{"formula": "ScTi14Re5OsB18", "sg": "Pm", "xc": "ML-DFT (r2SCAN)", "formation enthalpy [eV per atom]": -0.90}